| Crystal | Space group | Theory | High-frequency dielectric constant ε∞ |
|---|---|---|---|
| Gd2Sn2O7 | P1 | ML-r²SCAN and HSE06 | 3.99 |
| B12ClCs3H12 | R-3m | ML-r2SCAN meta-GGA | 2.80 |